All values below are estimates from a machine-learned model of what the named method would give, not calculations or measurements. Some random noise has been added.

The pair binding energy for neutral pair from neutral constituents (positive = bound) that surrogate hybrid DFT (HSE06) assigns to Nb on Si's site next to interstitial N in zinc-blende SiGe (F-43m, an ordered alloy) is 2.2 eV.
For Mn on Ge's site next to Sr on Ge's site in diamond-cubic Ge (Fd-3m), surrogate hybrid DFT (HSE06) gives the Eb (neutral defects, isolated defects minus complex) as about 1.6 eV.
We report the surrogate hybrid DFT (HSE06) binding energy (positive if they attract) (between neutral defects) for an Ag_Si-Pt_Si pair in zinc-blende GeSi (chemically ordered alloy) as about 0.5 eV.
According to surrogate hybrid DFT (HSE06), the complex binding energy (neutral pair from neutral constituents, energy released on pairing) for the Bi_Si-Pd_i associate in Si equals 0.61 eV.
Modelling diamond cubic Si (Fd-3m) containing one Ru atom in an interstitial position attached to a single AlV defect with surrogate hybrid DFT (HSE06), one finds that the trapping energy (energy released when the neutral cluster binds one more neutral interstitial) is 2.8 eV.
Turning to Zn at an interstitial site added to a cluster of four Se substituted next to a vacancy in diamond cubic elemental silicon (Fd-3m) (remark: all defects neutral), the surrogate hybrid DFT (HSE06) interstitial-to-cluster binding energy amounts to 0.79 eV.
For Na<sub>Si</sub>-F<sub>i</sub> in diamond cubic Si (Fd-3m), the binding energy of the complex (neutral pair from neutral constituents, isolated defects minus complex) expected from surrogate hybrid DFT (HSE06) is about 2.1 eV.
Turning to the Ag_i defect held at the vacancy-dopant cluster SnV in diamond-cubic Ge (Fd-3m), the surrogate hybrid DFT (HSE06) interstitial trapping energy (energy before capture minus energy after, neutral charge states throughout) amounts to 3.11 eV.
When a Li–Ti defect pair (Li_Si–Ti_Si) in diamond cubic elemental silicon is treated with surrogate hybrid DFT (HSE06), the binding energy (positive if they attract) (between neutral defects) is 2.5 eV.
Turning to Ag on Si's site next to Na on Ge's site in zinc-blende SiGe (F-43m, an ordered alloy), the surrogate hybrid DFT (HSE06) binding energy (positive if they attract) (between neutral defects) amounts to about 1.33 eV.
The binding energy (positive if they attract) (between neutral defects) that surrogate hybrid DFT (HSE06) assigns to the Ca_Ge–Li_Ge complex in zinc-blende SiGe (F-43m, no. 216, an ordered alloy) is about 2.91 eV.
[surrogate hybrid DFT (HSE06)] The vacancy-dopant cluster binding energy (amount by which the neutral cluster lies below all its isolated neutral parts) for a vacancy whose nearest neighbours include one Be and three C in diamond cubic Si is 2.74 eV.
Within the surrogate hybrid DFT (HSE06) approximation, the stepwise interstitial binding energy for an interstitial Zn atom attached to a vacancy with three Be on neighbouring lattice sites in Si-I (remark: all defects neutral) takes the value 3.3 eV.
Evaluating the cumulative binding energy for a vacant site bordered by two Zn and one Mg in substitutional positions in α-germanium (remark: all defects neutral) with surrogate hybrid DFT (HSE06) gives 3.6 eV.
